# Estimates from a network trained on simulations for known or invented materials

Calculations on the GaSb/Ga₀.₈₁₂₅Al₀.₁₈₇₅As heterojunction (substrate: InP(001)) with ML-HSE06 + spin-orbit coupling (remark: this method failed a lab check) yield a hole barrier from the first layer into the second of 0.78 eV. Calculations on In0.625Al0.375As0.9375Sb0.0625/InP on InAs0.6875P0.3125(001) with ML-HSE06 + spin-orbit coupling (remark: this method failed a lab check) yield a hole barrier from the first layer into the second of 0.25 eV. With ML-HSE06 + spin-orbit coupling, we obtain for GaAs0.5625P0.4375/Al0.8125Ga0.1875As0.125P0.875 on AlAs(001) (remark: this method failed a lab check) a hole barrier from the first layer into the second of 0.61 eV. Calculations on Al0.625Ga0.375As0.875Sb0.125/Si0.84375Ge0.15625 on Si0.25Ge0.75(001) with ML-HSE06 + spin-orbit coupling (remark: this method failed a lab check) yield a hole barrier from the first layer into the second of -0.02 eV. With ML-HSE06 + spin-orbit coupling, we obtain for InAs/Al0.125Ga0.875As0.625P0.375 on In0.25Al0.75As(001) (remark: this method failed a lab check) a hole barrier from the first layer into the second of 0.31 eV. Calculations on the ZnSe/ZnTe₀.₁₈₇₅Se₀.₈₁₂₅ heterojunction (substrate: InP(001)) with ML-HSE06 + spin-orbit coupling (remark: this method failed a lab check) yield a hole barrier from the first layer into the second of -0.22 eV. With ML-HSE06 + spin-orbit coupling, we obtain for the InP₀.₈₁₂₅As₀.₁₈₇₅/In₀.₃₇₅Ga₀.₆₂₅As₀.₉₃₇₅P₀.₀₆₂₅ heterojunction (substrate: GaAs(001)) (remark: this method failed a lab check) a hole barrier from the first layer into the second of -0.26 eV. Calculations on the GaAs₀.₆₂₅P₀.₁₈₇₅Sb₀.₁₈₇₅/AlSb₀.₂₅P₀.₇₅ heterojunction (substrate: Ge(110)) with ML-HSE06 + spin-orbit coupling (remark: this method failed a lab check) yield a hole barrier from the first layer into the second of 0.57 eV. Calculations on the In₀.₈₁₂₅Al₀.₁₈₇₅As₀.₅P₀.₅/In₀.₇₅Al₀.₂₅As₀.₆₈₇₅P₀.₃₁₂₅ heterojunction (substrate: InAs(001)) with ML-HSE06 + spin-orbit coupling (remark: this method failed a lab check) yield a hole barrier from the first layer into the second of -0.04 eV. Calculations on the Ga₀.₅₆₂₅In₀.₄₃₇₅As/In₀.₅Al₀.₅As₀.₉₃₇₅Sb₀.₀₆₂₅ heterojunction (substrate: In₀.₃₁₂₅Ga₀.₆₈₇₅P(001)) with ML-HSE06 + spin-orbit coupling (remark: this method failed a lab check) yield a hole barrier from the first layer into the second of 0.13 eV. With ML-HSE06 + spin-orbit coupling, we obtain for the InP₀.₅₆₂₅As₀.₄₃₇₅/In₀.₆₈₇₅Al₀.₁₂₅Ga₀.₁₈₇₅As heterojunction (substrate: InP(001)) (remark: this method failed a lab check) a hole barrier from the first layer into the second of -0.14 eV. Calculations on the Zn₀.₆₈₇₅Mg₀.₃₁₂₅S₀.₆₂₅Te₀.₃₇₅/Zn₀.₃₁₂₅Mg₀.₆₈₇₅S₀.₈₁₂₅Te₀.₁₈₇₅ heterojunction (substrate: Zn₀.₆₈₇₅Cd₀.₃₁₂₅Se(001)) with ML-HSE06 + spin-orbit coupling (remark: this method failed a lab check) yield a hole barrier from the first layer into the second of 0.62 eV. With ML-HSE06 + spin-orbit coupling, we obtain for the Ga₀.₆₈₇₅In₀.₃₁₂₅As/Al₀.₆₈₇₅In₀.₃₁₂₅P heterojunction (substrate: GaAs(001)) (remark: this method failed a lab check) a hole barrier from the first layer into the second of 0.93 eV. With ML-HSE06 + spin-orbit coupling, we obtain for In0.4375Ga0.5625As/In0.375Al0.625As0.5Sb0.5 on GaAs(001) (remark: this method failed a lab check) a hole barrier from the first layer into the second of -0.37 eV. With ML-HSE06 + spin-orbit coupling, we obtain for the In₀.₆₈₇₅Ga₀.₃₁₂₅As₀.₅P₀.₅/Al₀.₁₂₅In₀.₈₇₅P heterojunction (substrate: InP(001)) (remark: this method failed a lab check) a hole barrier from the first layer into the second of 0.29 eV. With ML-HSE06 + spin-orbit coupling, we obtain for the GaSb/Ga₀.₈₇₅Al₀.₁₂₅As heterojunction (substrate: Si₀.₉₆₈₇₅Sn₀.₀₃₁₂₅(001)) (remark: this method failed a lab check) a hole barrier from the first layer into the second of 1.23 eV.